Learned estimates of DFT results for materials that may not exist

(010) orthorhombic Ag2MnSnSe4 surface [Pmn2_1], from the bulk band edges by ML-DFT-HSE06 => ionization potential (IP) 5.83 eV
(0001) hexagonal WRh3 surface [P6_3/mmc] by ML-DFT-r2SCAN => work function Φ 5.15 eV
tetragonal Cu19Ge [P4/mmm] by ML-DFT-r2SCAN => intrinsic resistivity at 300 K 4.29 μΩ·cm
tetragonal ordered Hf0.6Ti0.4Fe6Si0.6Ge0.4 [P-42_1m] by ML-DFT-r2SCAN => Drude plasma energy ħΩ_p 2.59 eV
GaRuO4 [P21/c] by ML-DFT-r2SCAN => shear modulus 100 GPa
monoclinic Rh6PtZn [C2/m] by ML-DFT-r2SCAN => Drude plasma energy ħΩ_p 3.89 eV
TaRuSb(110) (F-43m)/BeSe(111)A (F-43m) interface by ML-r2SCAN+rVV10 (remark: this method failed a lab check) => work of separation W_sep 1.31 J m-2
(101) monoclinic Y3MgInAg2Se8 surface [P2/c] by ML-r2SCAN+rVV10 => surface energy γ 0.59 J m-2
YLuO3/KNbO3 interface, coherently strained to (001)-oriented BaHf0.25Ti0.75O3 by an ML model of a dielectric-dependent hybrid+SOC (remark: this method failed a lab check) => valence band lineup (first layer measured from the second layer) 0.13 eV
Sc3Sb [I-4m2] by ML-DFT-HSE06 => predicted band gap 0.00 eV
hexagonal SrZnOSe [P6_3mc] by ML-DFT-r2SCAN => effective mass of electrons 0.220 mₑ
PrB6(111) (Pm-3m) contact on MgO2H2(0001) (P-3m1) by ML-r2SCAN+rVV10 with HSE06 band edges (remark: this method failed a lab check; 4f levels left out) => Schottky barrier Φn 3.66 eV